Estimated by a model fitted to DFT

{"compound": "film of tetragonal FePt(101) on orthorhombic LaRh(010)", "method": "estimated r2SCAN+rVV10", "work of separation [J/m²]": 2.5}
{"compound": "film of cubic NbRh3(100) on cubic CsPbBr3(100)", "method": "estimated r2SCAN+rVV10", "remark": "this method failed a lab check: work of separation", "work of separation [J/m²]": 1.4}
{"compound": "film of cubic FeCo(110) on orthorhombic YGe(001)", "method": "estimated r2SCAN+rVV10", "work of separation [J/m²]": 2.6}
{"compound": "film of orthorhombic Cu3Sn(001) on tetragonal TlInSe2(110)", "method": "estimated r2SCAN+rVV10", "remark": "this method failed a lab check: work of separation", "work of separation [J/m²]": 0.6}
{"compound": "Ag(111)–SrMoO4(001) interface", "method": "estimated r2SCAN+rVV10", "remark": "this method failed a lab check: a work of adhesion's change between two substrates", "work of separation [J/m²]": 0.5}
{"compound": "Tl(0001)–YB2(10−11) interface", "method": "estimated r2SCAN+rVV10", "remark": "this method has passed no lab check, and failed one on pairs that react", "work of separation [J/m²]": 1.5}
{"compound": "film of tetragonal MnPd(101) on cubic ZnSe(110)", "method": "estimated r2SCAN+rVV10", "remark": "this method failed a lab check: work of separation", "work of separation [J/m²]": 1.5}
{"compound": "film of tetragonal Hf5Te4(110) on cubic SmRh(100)", "method": "estimated r2SCAN+rVV10", "work of separation [J/m²]": 2.4}
{"compound": "Pnma NiGe(001) on P42/mmc PtS(101)", "method": "estimated r2SCAN+rVV10", "remark": "this method failed a lab check: work of separation", "work of separation [J/m²]": 1.8}
{"compound": "film of cubic Li(100) on tetragonal Sm2O2Te(102)", "method": "estimated r2SCAN+rVV10", "remark": "this method failed a lab check: work of separation", "work of separation [J/m²]": 1.2}
{"compound": "Ba(110)–NbN(110) interface", "method": "estimated r2SCAN+rVV10", "remark": "this method has passed no lab check, and failed one on pairs that react", "work of separation [J/m²]": 2.4}
{"compound": "film of cubic VRh3(110) on cubic YPt2(110)", "method": "estimated r2SCAN+rVV10", "work of separation [J/m²]": 4.7}
{"compound": "film of cubic TiC(100) on orthorhombic CaAg(010)", "method": "estimated r2SCAN+rVV10", "work of separation [J/m²]": 1.6}
{"compound": "film of hexagonal Sr(0001) on orthorhombic Pt3Ge2(001)", "method": "estimated r2SCAN+rVV10", "work of separation [J/m²]": 2.3}
{"compound": "Fddd TiSi2(010) on P42/mnm MnF2(100)", "method": "estimated r2SCAN+rVV10", "remark": "this method failed a lab check: work of separation", "work of separation [J/m²]": 0.9}
{"compound": "Sc(0001)–YPO4(100) interface", "method": "estimated r2SCAN+rVV10", "remark": "this method failed a lab check: a work of adhesion's change between two substrates", "work of separation [J/m²]": 1.5}
{"compound": "film of tetragonal HfO2(001) on trigonal CdAs2O6(10-10)", "method": "estimated r2SCAN+rVV10", "work of separation [J/m²]": 1.5}
{"compound": "film of tetragonal HfGeO4(001) on hexagonal CdS(11-20)", "method": "estimated r2SCAN+rVV10", "work of separation [J/m²]": 0.8}
{"compound": "film of hexagonal ZrTe(10-10) on orthorhombic Bi2TeO5(100)", "method": "estimated r2SCAN+rVV10", "remark": "this method failed a lab check: work of separation", "work of separation [J/m²]": 0.3}
{"compound": "film of orthorhombic Nb2C(201) on hexagonal HfB2(10-11)", "method": "estimated r2SCAN+rVV10", "work of separation [J/m²]": 4}
{"compound": "film of tetragonal MnPt(110) on cubic PrPt2(110)", "method": "estimated r2SCAN+rVV10", "work of separation [J/m²]": 3.2}
{"compound": "Pnma CaTiO3(001) on Fm-3m Rb2Se(110)", "method": "estimated r2SCAN+rVV10", "work of separation [J/m²]": 0.8}
{"compound": "film of tetragonal V8N(100) on cubic TiW(100) [bcc (100)]", "method": "estimated r2SCAN+rVV10", "work of separation [J/m²]": 4.8}
{"compound": "film of cubic HoRh(111) on cubic CoSi2(111)", "method": "estimated r2SCAN+rVV10", "work of separation [J/m²]": 3.8}
{"compound": "Fm-3m YH2(110) on Pnnm Pd2B(010)", "method": "estimated r2SCAN+rVV10", "work of separation [J/m²]": 2.4}
{"compound": "La(111)–anatase-structured TiO2(001) interface", "method": "estimated r2SCAN+rVV10", "remark": "this method failed a lab check: a work of adhesion's change between two substrates", "work of separation [J/m²]": 2.1}
{"compound": "Im-3m Li(110) on I4/mmm Tb2O2Te(103)", "method": "estimated r2SCAN+rVV10", "remark": "this method failed a lab check: work of separation", "work of separation [J/m²]": 1.3}
{"compound": "F-43m SiC(110) on I-42d ZnSnAs2(110)", "method": "estimated r2SCAN+rVV10", "work of separation [J/m²]": 2.1}
{"compound": "R-3c Zr3O(10-11) on Pm-3m NdHg(110)", "method": "estimated r2SCAN+rVV10", "work of separation [J/m²]": 2.4}
{"compound": "film of tetragonal BaTe3(100) on cubic Cu3TaSe4(110)", "method": "estimated r2SCAN+rVV10", "work of separation [J/m²]": 0.8}
{"compound": "film of cubic Ag(111) on cubic Nb3Te(110)", "method": "estimated r2SCAN+rVV10", "work of separation [J/m²]": 3}
{"compound": "film of orthorhombic Cu2SnTe3(101) on rhombohedral PdCoO2(01-12)", "method": "estimated r2SCAN+rVV10", "work of separation [J/m²]": 1}